Estimates, from a fitted model

Each compound, then its ML-estimated volume per atom V₀ [Å³]
Cr$_{2}$EuO$_{4}$ is 11.70
PdH$_{8}$Cl$_{6}$N$_{2}$ is 14.20
Ca$_{2}$NBr is 20.5
Cs$_{4}$Pr$_{0.64}$Tb$_{1.36}$MnCl$_{12}$ is 31.3
Na$_{3}$CaC$_{2}$ClO$_{6}$ is 13.88
EuFe$_{2}$BrO$_{4}$ is 14.92
NaZnFeF$_{6}$ is 12.54
NdFeGe$_{2}$O$_{7}$ is 12.46
FePtB is 10.94
CeCuAs2 is 20.0
Sr$_{3}$ZnRhGa$_{6}$ is 22.0
KH$_{2}$C$_{3}$ClS$_{3}$ is 17.89
SnRb$_{6}$F$_{4}$O$_{3}$ is 20.7
La$_{2}$InGe$_{2}$ is 26.0
NaAs$_{2}$PtH$_{5}$C$_{2}$O$_{6}$ is 12.31
RbI$_{3}$As$_{2}$O$_{13}$ is 15.87
Te7H6SClO4F is 18.46
TiSe$_{1.92}$S$_{0.08}$ is 21.6
SiH$_{9}$C$_{3}$O$_{2}$I$_{3}$ is 16.12
Li2AgBr3 is 23.1
CeHBr$_{2}$ is 24.8
LiGeAu is 16.38
Eu$_{0.6}$Ce$_{0.4}$Ge$_{2}$ is 22.5
CaSc$_{0.06}$Mg$_{1.94}$ is 28.7
KAlN4O12 is 13.39
RbP$_{3}$O$_{8}$ is 14.21
BaTi$_{2}$Co$_{2}$O$_{8}$ is 11.90
Ba$_{4}$Te$_{7}$ is 39.2
TaBRh is 12.05
monoclinic SrCeC$_{2}$O$_{6}$F [C2/c, monoclinic] is 12.23
Zr$_{2}$Fe$_{4}$C$_{5}$ is 10.27
InGaO$_{2}$Se is 16.78